- PtAl2 (Pnnm): ML-DFT (r2SCAN) highest plasma frequency ωp in any direction 7.16 eV
- Sr6RhAg2 (P21/c): ML-DFT (r2SCAN) Fermi velocity vF (rms) 3.15 ×10⁵ m/s
- FeSnO₃F (Amm2): ML-hybrid DFT (HSE06) predicted minimum direct energy gap 3.60 eV
- C₁₂H₁₁FO₄Se (P-1): ML-r2SCAN+rVV10 n-type DOS effective mass 6.2 m0